Compound & Method & Remark & Effective work function [eV] \\
\hline
Rh3Sb on amorphous SiO2 & ML-DFT-r2SCAN & a learned potential made the glass; this method failed a lab check & 4.57 \\
Tl₃Ir in contact with a-HfO₂, with 4.5 O/nm² at the interface & ML-DFT-r2SCAN & a learned potential made the glass; this method failed a lab check & 4.84 \\
AlBa in contact with a-Al₂O₃, with 7 O/nm² at the interface & ML-DFT-r2SCAN & a learned potential made the glass; this method failed a lab check & 3.22 \\
W in contact with a-ZrO₂, with 2 O/nm² at the interface & ML-DFT-r2SCAN & a learned potential made the glass; this method failed a lab check & 4.09 \\
Al₃Ca in contact with a-SiO₂ & ML-DFT-r2SCAN & a learned potential made the glass; this method failed a lab check & 3.13 \\
PbTi in contact with a-Al₂O₃, with 2 O/nm² at the interface & ML-DFT-r2SCAN & a learned potential made the glass; this method failed a lab check & 4.05 \\
crystalline Hf₃RuC₄ in contact with a-ZrO₂ & ML-DFT-r2SCAN & a learned potential made the glass; this method failed a lab check & 4.21 \\
crystalline Pt3Hf on amorphous HfO2 & ML-DFT-r2SCAN & a learned potential made the glass; this method failed a lab check & 4.50 \\
largely disordered Tc₃Sr in contact with a-Al₂O₃, with 2 O/nm² at the interface & ML-DFT-r2SCAN & a learned potential made the glass; this method failed a lab check & 3.31 \\
Ir3Nb on amorphous SiO2 & ML-DFT-r2SCAN & a learned potential made the glass; this method failed a lab check & 4.53 \\
Tl₃La in contact with a-ZrO₂ & ML-DFT-r2SCAN & a learned potential made the glass; this method failed a lab check & 3.60 \\
Ag₃Sb in contact with a-SiO₂ & ML-DFT-r2SCAN & a learned potential made the glass; this method failed a lab check & 4.17 \\
Hf3Cr on amorphous Al2O3 & ML-DFT-r2SCAN & a learned potential made the glass; this method failed a lab check & 3.61 \\
PtTa in contact with a-ZrO₂, with 7 O/nm² at the interface & ML-DFT-r2SCAN & a learned potential made the glass; this method failed a lab check & 4.52 \\
crystalline Cu₃Ta in contact with a-SiO₂ & ML-DFT-r2SCAN & a learned potential made the glass; this method failed a lab check & 4.10 \\
OsLa in contact with a-ZrO₂ & ML-DFT-r2SCAN & a learned potential made the glass; this method failed a lab check & 3.55 \\
Nb3Ni on amorphous Al2O3 & ML-DFT-r2SCAN & a learned potential made the glass; this method failed a lab check & 3.93 \\
largely disordered Ni₃Sc in contact with a-HfO₂, with 2 O/nm² at the interface & ML-DFT-r2SCAN & a learned potential made the glass; this method failed a lab check & 3.98 \\
Ba₃Zr in contact with a-HfO₂ & ML-DFT-r2SCAN & a learned potential made the glass; this method failed a lab check & 3.25 \\
Lu₃Pt in contact with a-ZrO₂ & ML-DFT-r2SCAN & a learned potential made the glass; this method failed a lab check & 3.56 \\
HfTi on amorphous HfO2 & ML-DFT-r2SCAN & a learned potential made the glass; this method failed a lab check & 3.55 \\
Hf3Tl on amorphous HfO2 & ML-DFT-r2SCAN & a learned potential made the glass; this method failed a lab check & 3.51 \\
Au₃Ag in contact with a-Al₂O₃, with 7 O/nm² at the interface & ML-DFT-r2SCAN & a learned potential made the glass; this method failed a lab check & 6.43 \\
Os₃Hf in contact with a-ZrO₂ & ML-DFT-r2SCAN & a learned potential made the glass; this method failed a lab check & 4.13 \\
CrFe in contact with a-ZrO₂ & ML-DFT-r2SCAN & a learned potential made the glass; this method failed a lab check & 4.19 \\
HfMn on amorphous HfO2 & ML-DFT-r2SCAN & a learned potential made the glass; this method failed a lab check & 3.55 \\
crystalline NbRu in contact with a-HfO₂, with 4.5 O/nm² at the interface & ML-DFT-r2SCAN & a learned potential made the glass; this method failed a lab check & 4.37 \\
crystalline AgTiN2 on amorphous ZrO2 with 2 O/nm² between them & ML-DFT-r2SCAN & a learned potential made the glass; this method failed a lab check & 4.19 \\
Ca in contact with a-Al₂O₃ & ML-DFT-r2SCAN & a learned potential made the glass; this method failed a lab check & 3.26 \\
Ti₃Mn in contact with a-ZrO₂ & ML-DFT-r2SCAN & a learned potential made the glass; this method failed a lab check & 3.74 \\
AuY in contact with a-HfO₂ & ML-DFT-r2SCAN & a learned potential made the glass; this method failed a lab check & 3.38 \\
crystalline AuV in contact with a-ZrO₂ & ML-DFT-r2SCAN & a learned potential made the glass; this method failed a lab check & 4.09 \\